Estimated by a model fitted to DFT

Within ML-predicted HSE06, substitutional Mo on the Hf site as a nearest neighbour of the Mo_Hf substitutional defect in monoclinic HfO2 (remark: shallow levels aren't counted) is found to have a +4/+3 ionization level above the VBM of 2.11 eV. The 1NN complex of the Sb_Si substitutional defect with one Zn atom in place of a host C atom in 3C-SiC was studied in surrogate HSE06 (remark: shallow levels aren't counted), where its transition level above valence band (0/-1) equals 1.14 eV. Ga on Si's site next to O on N's site in orthorhombic Si2N2O was studied in ML-HSE06 (remark: shallow levels aren't counted), where its 0/-2 level relative to the VBM equals 5.4 eV. Within surrogate HSE06, Si on Zr's site next to interstitial C in Hf0.5Zr0.5O2 in hafnia's polar orthorhombic form, with Hf and Zr in alternate (001) planes (remark: shallow levels aren't counted) is found to have a ε(0/-2) above the valence band maximum of 3.86 eV. Within estimated HSE06, the 1NN complex of Mo substituting for B with Si occupying one N site in h-BN (space group P63/mmc) (remark: shallow levels aren't counted) is found to have a E(+4/+3) − E_VBM of 0.05 eV. Li on W's site next to Li on W's site in bulk 2H-WS2 was studied in ML-estimated HSE06 (remark: shallow levels aren't counted), where its -2/-3 thermodynamic level (from VBM) equals 1.4 eV. The 1NN complex of Li on the Ga sublattice with Se occupying one O site in β-Ga2O3 was studied in estimated HSE06 (remark: shallow levels aren't counted), where its ε(+2/0) − E_V equals 2.07 eV. Within estimated HSE06, the Cd_Si-Ge_Si pair in alpha-quartz SiO2 (space group P3221) (remark: shallow levels aren't counted) is found to have a E(0/-1) − E_VBM of 1.86 eV. The first-neighbour pair formed by a single Ge atom replacing La and a single Be interstitial in hexagonal La2O3 (space group P-3m1) was studied in surrogate HSE06 (remark: shallow levels aren't counted), where its thermodynamic +1/-1 level above the valence band equals 3.91 eV. Within ML-estimated HSE06, the S_O-Sb_Ti complex in anatase TiO2 (remark: shallow levels aren't counted) is found to have a location of ε(+7/+5) above the valence band edge of 1.67 eV. Ca substituting for Al next to a F atom occupying an O site in theta-Al2O3 was studied in ML-estimated HSE06 (remark: shallow levels aren't counted), where its location of ε(0/-2) above the valence band edge equals 6.39 eV. Within ML-estimated HSE06, selenium substituting for oxygen beside a Re_In substitution in c-In2O3 (remark: shallow levels aren't counted) is found to have a transition level above valence band (+2/+1) of 2.16 eV. A nearest-neighbor pair of a Na_i interstitial and a vacant Si site in zircon, ZrSiO4 was studied in estimated HSE06 (remark: shallow levels aren't counted), where its transition level above valence band (+1/0) equals 1.58 eV.